Machine-learning estimates, not calculations

cubic Cu3Au (111) grown on orthorhombic CsS (010) by surrogate r2SCAN+rVV10 (remark: this method failed a lab check: work of separation) -> work of separation 0.8 J/m²
anti-ThCr2Si2-type Gd2BiO2 (001) grown on tetragonal MoSi2 (110) by surrogate r2SCAN+rVV10 -> work of separation 2.7 J/m²
Pm-3m NiAl(110) on Cmcm InVO4(010) by surrogate r2SCAN+rVV10 (remark: this method failed a lab check: work of separation) -> work of separation 1.35 J/m²
B2 TbMg (100) grown on hexagonal Pr (0001) by surrogate r2SCAN+rVV10 -> work of separation 1.94 J/m²
Cu(111) on YB-ended YB2(11−21) (aluminium diboride structure) by surrogate r2SCAN+rVV10 (remark: this method has passed no lab check, and failed one on pairs that react) -> work of separation 2.92 J/m²
P21212 Pd7Se4(010) on P4/mmm MnAl(001) by surrogate r2SCAN+rVV10 -> work of separation 3.22 J/m²
cubic PrB6 (111) grown on monoclinic NbSb2 (001) by surrogate r2SCAN+rVV10 -> work of separation 2.16 J/m²
Al3Sc (111) on top of ReB2 (11−20) by surrogate r2SCAN+rVV10 (remark: this method has passed no lab check, and failed one on pairs that react) -> work of separation 3.89 J/m²
Pm-3m Ba3SnO(100) on P4/nmm InBi(001) by surrogate r2SCAN+rVV10 -> work of separation 1.19 J/m²
Co (0001) on top of N-terminated ε-TaN-type TaN (11−21) by surrogate r2SCAN+rVV10 (remark: this method has passed no lab check, and failed one on pairs that react) -> work of separation 3.37 J/m²
tetragonal ZnSnAs2 (110) grown on orthorhombic PbBi2S4 (001) by surrogate r2SCAN+rVV10 -> work of separation 0.8 J/m²
P6/mmm ScB2(0001) on Cm InGa3N4(010) [wurtzite (11-20)] by surrogate r2SCAN+rVV10 (remark: this method failed a lab check: work of separation) -> work of separation 3.25 J/m²
hcp Os (0001) grown on orthorhombic BaAg2 (011) by surrogate r2SCAN+rVV10 -> work of separation 2.26 J/m²
fcc Cu (110) grown on rhombohedral Ba2BiSbO6 (11-20) by surrogate r2SCAN+rVV10 (remark: this method failed a lab check: work of separation) -> work of separation 1.39 J/m²
tetragonal NbTe4 (100) grown on rhombohedral RbIO3 (11-20) by surrogate r2SCAN+rVV10 (remark: this method failed a lab check: work of separation) -> work of separation 0.29 J/m²
R-3m TlSbTe2(0001) on F-43m ZnTe(111)A by surrogate r2SCAN+rVV10 -> work of separation 0.3 J/m²